Values estimated by a neural network for materials that may not exist (not simulated directly):

Be₅TeS₄ (Cm) by ML-HSE06 → heat of formation -0.99 eV per atom